Predictions of a model fitted to DFT for materials that may not exist:

When chlorate of potash (P2<sub>1</sub>3) is calculated with ML-r2SCAN meta-GGA, the static dielectric constant is 5.4.

We ran ML-r²SCAN+rVV10 on the (11-20) KGaAl<sub>2</sub>GeP<sub>4</sub> surface (P3m1) and found that its ionization energy is 4.5 eV.

We ran ML-r²SCAN+rVV10 on a-C<sub>0.44</sub>Si<sub>0.29</sub>H<sub>0.16</sub>N<sub>0.11</sub> (density 2.388 g/cm³) (remark: a learned potential made the glass) and found that its Young's modulus is 186 GPa.

When the GaSb–Al<sub>0.5</sub>In<sub>0.5</sub>P heterointerface, coherently strained to (001)-oriented InP is calculated with ML-HSE06 + spin-orbit coupling (remark: this method failed a lab check), the electron barrier from the first layer into the second is -0.3 eV.